{"formula": "melt-quenched amorphous Si0.61Sb0.24Se0.15", "xc": "ML-r²SCAN+D3", "remark": "a learned potential made the glass", "estimated band gap E_g excluding band-tail states [eV]": 1.38}
{"formula": "melt-quenched amorphous As0.52Te0.17S0.31", "xc": "ML-HSE06", "remark": "a learned potential made the glass", "estimated band gap E_g excluding band-tail states [eV]": 1.89}
{"formula": "amorphous Ge26Sb5Te39Se30", "xc": "ML-r²SCAN+D3", "remark": "a learned potential made the glass", "estimated band gap E_g excluding band-tail states [eV]": 1.16}
{"formula": "melt-quenched amorphous Si0.19Sb0.09Se0.72", "xc": "ML-HSE06", "remark": "a learned potential made the glass", "estimated band gap E_g excluding band-tail states [eV]": 2.38}
{"formula": "melt-quenched amorphous silicon lanthanum strontium oxynitride (La/(Si+La+Sr) = 0.16, Sr/(Si+La+Sr) = 0.06, N/(N+O) = 0.34)", "xc": "ML-HSE06", "remark": "a learned potential made the glass", "estimated bandgap with tail states [eV]": 4.43}
{"formula": "melt-quenched amorphous Ge0.06Si0.23S0.71", "xc": "ML-HSE06", "remark": "a learned potential made the glass", "estimated band gap E_g excluding band-tail states [eV]": 3.53}
{"formula": "melt-quenched amorphous silicon yttrium aluminum lanthanum oxynitride (Y/(Si+Y+Al+La) = 0.09, Al/(Si+Y+Al+La) = 0.06, La/(Si+Y+Al+La) = 0.06, N/(N+O) = 0.36)", "xc": "ML-r2SCAN", "remark": "a learned potential made the glass", "estimated bandgap with tail states [eV]": 3.42}
{"formula": "melt-quenched amorphous Al0.49La0.38Si0.13O1.565", "xc": "ML-HSE06", "remark": "a learned potential made the glass", "estimated bandgap with tail states [eV]": 5.37}
{"formula": "melt-quenched amorphous Ga0.11As0.27Se0.41S0.21", "xc": "ML-r²SCAN+D3", "remark": "a learned potential made the glass", "estimated band gap E_g excluding band-tail states [eV]": 1.64}
{"formula": "amorphous As28Si8Te64", "xc": "ML-HSE06", "remark": "a learned potential made the glass", "estimated band gap E_g excluding band-tail states [eV]": 1.40}
{"formula": "melt-quenched amorphous Al0.35Ti0.35Sc0.18Si0.12O1.735", "xc": "ML-r2SCAN", "remark": "a learned potential made the glass", "estimated bandgap with tail states [eV]": 3.16}
{"formula": "melt-quenched amorphous Ga0.07Ge0.06As0.1Se0.69S0.08", "xc": "ML-r²SCAN+D3", "remark": "a learned potential made the glass", "estimated band gap E_g excluding band-tail states [eV]": 1.55}
{"formula": "melt-quenched amorphous silicon lanthanum yttrium oxynitride (La/(Si+La+Y) = 0.29, Y/(Si+La+Y) = 0.07, N/(N+O) = 0.22)", "xc": "ML-r2SCAN", "remark": "a learned potential made the glass", "estimated bandgap with tail states [eV]": 3.52}
{"formula": "melt-quenched amorphous silicon aluminum oxynitride (Al/(Si+Al) = 0.08, N/(N+O) = 0.3)", "xc": "ML-r2SCAN", "remark": "a learned potential made the glass", "estimated bandgap with tail states [eV]": 3.88}
{"formula": "amorphous Ga35Te65", "xc": "ML-r²SCAN+D3", "remark": "a learned potential made the glass", "estimated band gap E_g excluding band-tail states [eV]": 1.19}
{"formula": "amorphous Al59Se41 oxynitride with 28% N", "xc": "ML-r2SCAN", "remark": "a learned potential made the glass", "estimated bandgap with tail states [eV]": 2.61}
{"formula": "melt-quenched amorphous Al0.5Si0.29Sr0.21O1.54", "xc": "ML-HSE06", "remark": "a learned potential made the glass", "estimated bandgap with tail states [eV]": 5.32}
{"formula": "melt-quenched amorphous silicon scandium lanthanum oxynitride (Sc/(Si+Sc+La) = 0.19, La/(Si+Sc+La) = 0.05, N/(N+O) = 0.27)", "xc": "ML-HSE06", "remark": "a learned potential made the glass", "estimated bandgap with tail states [eV]": 4.45}
{"formula": "melt-quenched amorphous Si0.69Ta0.31O2.155", "xc": "ML-HSE06", "remark": "a learned potential made the glass", "estimated bandgap with tail states [eV]": 5.31}
{"formula": "amorphous Ge31Se69", "xc": "ML-HSE06", "remark": "a learned potential made the glass", "estimated band gap E_g excluding band-tail states [eV]": 2.29}
{"formula": "amorphous Si12S84Ga4", "xc": "ML-r²SCAN+D3", "remark": "a learned potential made the glass", "estimated band gap E_g excluding band-tail states [eV]": 2.29}
{"formula": "amorphous Al82Mg18 oxynitride with 7% N", "xc": "ML-r2SCAN", "remark": "a learned potential made the glass", "estimated bandgap with tail states [eV]": 3.38}
{"formula": "melt-quenched amorphous tantalum gallium oxynitride (Ga/(Ta+Ga) = 0.38, N/(N+O) = 0.36)", "xc": "ML-r2SCAN", "remark": "a learned potential made the glass", "estimated bandgap with tail states [eV]": 2.58}
{"formula": "melt-quenched amorphous silicon magnesium tantalum oxynitride (Mg/(Si+Mg+Ta) = 0.44, Ta/(Si+Mg+Ta) = 0.04, N/(N+O) = 0.08)", "xc": "ML-HSE06", "remark": "a learned potential made the glass", "estimated bandgap with tail states [eV]": 4.76}